Estimates, from a fitted model

For each compound: ML-estimated lattice constant a [Å]; ML-estimated enthalpy of formation from the elements [eV per atom]; ML-estimated volume per atom [Å³]
Ga0.2Pt0.8 (Im-3m): 4.980 -0.36 14.8
Ca3AsF3 (Pm-3m): 4.714 -3.2 18.8
LaNaMo2O8 (I4_1/a): 5.393 -2.5 13.9
Na2LiFeC6N6 (Fm-3m): 9.39 -0.13 15.2
Ba2H0.6O0.4N (R-3m): 5.618 -1.2 23
Eu0.8Sr0.2O (Fm-3m): 5.902 -3.2 17.1
MoAg2Br6 (R-3): 7.70 -0.62 28
Co0.44Fe3.56N (Pm-3m): 4.394 -0.07 10.9